Na₂Hf₂O₅ in No. 80 by ML-r2SCAN (remark: without LO-TO splitting) -> highest zone-center phonon 755 cm⁻¹
SrRuSbO6 in P312 by ML-r2SCAN (remark: without LO-TO splitting) -> highest zone-center phonon 683 cm⁻¹
Cu₂HgSiS₂Se₂ in No. 5 by ML-r2SCAN+rVV10 (remark: without LO-TO splitting) -> highest zone-center phonon 487 cm⁻¹
Ba₃Mn₂CuO₆ in No. 12 by ML-r2SCAN (remark: without LO-TO splitting) -> highest zone-center phonon 535 cm⁻¹
Ba₈Hf₈O₂₃(O₂) in No. 47 by ML-r2SCAN (remark: without LO-TO splitting) -> highest zone-center phonon 825 cm⁻¹
InCuTeClO5 in P21/m by ML-r2SCAN (remark: without LO-TO splitting) -> highest zone-center phonon 786 cm⁻¹
GdAl in No. 221 by ML-r2SCAN (remark: without LO-TO splitting) -> highest zone-center phonon 213 cm⁻¹
Sm₂SiPt₂O₉ in No. 227 by ML-r2SCAN (remark: without LO-TO splitting) -> highest zone-center phonon 778 cm⁻¹
BiCuCaS in No. 63 by ML-r2SCAN (remark: without LO-TO splitting) -> highest zone-center phonon 281 cm⁻¹
Ca2TeSe in P-6m2 by ML-r2SCAN+rVV10 (remark: without LO-TO splitting) -> highest zone-center phonon 227 cm⁻¹
Mg2Sn2AsP3 in C2 by ML-r2SCANh (remark: without LO-TO splitting) -> highest zone-center phonon 359 cm⁻¹
Mn₃Fe₄Ni₉Ge₈ in No. 11 by ML-r2SCAN (remark: without LO-TO splitting) -> highest zone-center phonon 314 cm⁻¹
Mg₃PN in No. 127 by ML-r2SCAN (remark: without LO-TO splitting) -> highest zone-center phonon 577 cm⁻¹
LaAgGeS3 in C2/m by ML-r2SCAN+rVV10 (remark: without LO-TO splitting) -> highest zone-center phonon 344 cm⁻¹
La₂(C₃H₂O₆)₃·6H₂O in No. 155 by ML-r2SCAN (remark: without LO-TO splitting) -> highest zone-center phonon 3590 cm⁻¹
LiAgIn₂S₄ in No. 82 by ML-r2SCAN+rVV10 (remark: without LO-TO splitting) -> highest zone-center phonon 382 cm⁻¹
Tl(BrO₃)₃ in No. 148 by ML-r2SCAN+rVV10 (remark: without LO-TO splitting) -> highest zone-center phonon 889 cm⁻¹
AgLuW2O8 in C2/c by ML-HSE06 (remark: without LO-TO splitting) -> highest zone-center phonon 940 cm⁻¹
KRbPu₂Ni₂S₆ in No. 2 by ML-r2SCAN+rVV10 (remark: without LO-TO splitting) -> highest zone-center phonon 335 cm⁻¹
LiVO3 in Pbcn by ML-r2SCAN (remark: without LO-TO splitting) -> highest zone-center phonon 1016 cm⁻¹
CsPO₂NH in No. 148 by ML-r2SCAN (remark: without LO-TO splitting) -> highest zone-center phonon 3304 cm⁻¹
CaTa₂Be₃P₂N₄ in No. 65 by ML-r2SCAN (remark: without LO-TO splitting) -> highest zone-center phonon 970 cm⁻¹
CaLaMnTaO6 in Pc by ML-r2SCAN+U (remark: without LO-TO splitting) -> highest zone-center phonon 755 cm⁻¹
Ni₂MoO₅ in No. 2 by ML-r2SCAN+U (remark: without LO-TO splitting) -> highest zone-center phonon 878 cm⁻¹
NaLaTa₂O₇ in No. 82 by ML-r2SCAN+U (remark: without LO-TO splitting) -> highest zone-center phonon 896 cm⁻¹
CoBr₂GeO₆ in No. 146 by ML-r2SCAN+U (remark: without LO-TO splitting) -> highest zone-center phonon 760 cm⁻¹
Cr2In2Ag2S7 in R3 by ML-r2SCAN+rVV10 (remark: without LO-TO splitting) -> highest zone-center phonon 359 cm⁻¹
HoSbOs₂O₈ in No. 52 by ML-r2SCAN (remark: without LO-TO splitting) -> highest zone-center phonon 784 cm⁻¹
Y₂O₂(O₂) in No. 12 by ML-r2SCANh (remark: without LO-TO splitting) -> highest zone-center phonon 923 cm⁻¹
Sc4As3S9O5 in P-1 by ML-r2SCAN (remark: without LO-TO splitting) -> highest zone-center phonon 712 cm⁻¹
MgNi2P in Pnma by ML-r2SCAN (remark: without LO-TO splitting) -> highest zone-center phonon 421 cm⁻¹
Sr2CrWCl6 in I4/mmm by ML-r2SCAN+U (remark: without LO-TO splitting) -> highest zone-center phonon 336 cm⁻¹